Estimates for ideal, clean interfaces

According to ML-predicted r²SCAN+rVV10, the cubic LaTe(100)/monoclinic Ni3Sn4(001) interface has a work of separation W_sep of 1.4 J m-2.

At the ML-predicted r²SCAN+rVV10 level, a Pb(111) coating on Ti-ended TiB2(0001) (aluminium diboride structure) (remark: this method has passed no lab check, and failed one on pairs that react) shows a work of separation W_sep of 2.9 J m-2.

At the ML-predicted r²SCAN+rVV10 level, the tetragonal CdSnAs2(100)/orthorhombic Rh2S3(100) interface shows a work of separation W_sep of 0.9 J m-2.

At the ML-predicted r²SCAN+rVV10 level, Zr(0001) on LaGaO3(010) (orthorhombic perovskite structure) (remark: this method failed a lab check: a work of adhesion's change between two substrates) shows a work of separation W_sep of 3.8 J m-2.

According to ML-predicted r²SCAN+rVV10, the rhombohedral PdCoO2(01-15)/rhombohedral perovskite CsGeI3(11-20) interface (remark: this method failed a lab check: work of separation) has a work of separation W_sep of 0.9 J m-2.

At the ML-predicted r²SCAN+rVV10 level, Ru(0001) on BeO(10−10) (wurtzite structure) (remark: this method failed a lab check: a work of adhesion's change between two substrates) shows a work of separation W_sep of 0.9 J m-2.

According to ML-predicted r²SCAN+rVV10, the body-centered cubic Ta(111)/cubic Ge(110) interface (remark: this method failed a lab check: work of separation) has a work of separation W_sep of 3.9 J m-2.

At the ML-predicted r²SCAN+rVV10 level, the tetragonal CoPt(001)/full-Heusler Co2MnAl(100) interface shows a work of separation W_sep of 5 J m-2.

According to ML-predicted r²SCAN+rVV10, a Ce(001) coating on GeO2(110) (rutile structure) (remark: this method failed a lab check: a work of adhesion's change between two substrates) has a work of separation W_sep of 2.8 J m-2.

According to ML-predicted r²SCAN+rVV10, the rhombohedral Bi4Se3(0001)/face-centered cubic Pt(111) interface has a work of separation W_sep of 1.7 J m-2.

According to ML-predicted r²SCAN+rVV10, the tetragonal Ni3P(110)/hexagonal Y5Ge3(10-10) interface has a work of separation W_sep of 2.9 J m-2.

According to ML-predicted r²SCAN+rVV10, the rhombohedral NaHoS2(0001)/cubic AlAs(111)A interface has a work of separation W_sep of 0.8 J m-2.